| Crystal | Space group | System | Theory | Remark | Result |
|---|---|---|---|---|---|
| BBi3O6 | No. 2 | - | ML-hybrid DFT (HSE06) | - | predicted energy gap 3.55 eV |
| β-Al0.25Ga1.75O3/β-Al0.25In0.5Ga1.25O3 on β-Al1.5Ga0.5O3(−201) | - | - | an ML model of a dielectric-dependent hybrid + spin-orbit coupling | this method failed a lab check | valence band offset ΔEv (positive if lower in β-Al0.25In0.5Ga1.25O3) -0.46 eV |
| 1L PtS2 supported on Pd(111) | - | - | ML-r2SCAN+rVV10 with HSE06 band edges | this method failed a lab check | electron barrier height 1.26 eV |
| Zr3In/GaN(0001) | - | - | ML-DFT (r2SCAN) | - | γ_int -1.86 J/m^2 |
| NaHgV2O4Cl4 | No. 20 | - | ML-DFT (r2SCAN) | - | average LTC at room temperature excluding isotope scattering, from r2SCAN Boltzmann transport calculations 0.66 W m⁻¹ K⁻¹ |
| Pd2GeSn | No. 187 | (11-22) surface | ML-r2SCAN+rVV10 | - | surface energy 1.32 J/m^2 |
| amorphous Al50Si50 oxynitride with 40% N | - | - | ML-hybrid DFT (HSE06) | a learned potential made the glass | predicted electronic gap counting tail states 4.30 eV |
| Sr3O(OH)4 | No. 164 | (0001) surface | ML-r2SCAN+rVV10 | - | surface energy 0.19 J/m^2 |
| Ca2MgIrO6 | P21/c | O migration by the vacancy mechanism, charge: -2, path: the easiest | ML-r2SCAN on a learned potential's paths | - | barrier height for migration 1.28 eV |
| Sr2V2Ga3Te3H3O19 | P-1 | - | ML-r2SCAN0 | - | static k value 10.6 |
| Sr2DyTaO6 | No. 14 | V(O) defect | ML-r2SCAN with HSE06 band edges | further charges may be stable; 4f levels left out | charge-state transition level (+1/0) referenced to the VBM 4.48 eV |
| TaIrSn | No. 115 | V(Sn)^{0} defect, tin-rich environment | ML-DFT (r2SCAN) | - | formation energy 5.08 eV |